Q: What does ML-HSE give for LiBSe₂O₈ (space group P-4, No. 81)?
A: The predicted band gap is 6.2 eV.

Task: estimate the ML model of a dielectric-dependent hybrid + SOC result for β-Al0.75In0.25GaO3/β-Al1.25In0.25Ga0.5O3 on β-Ga2O3(010) (remark: this method failed a lab check).
Answer: electron barrier from the first layer into the second 0.2 eV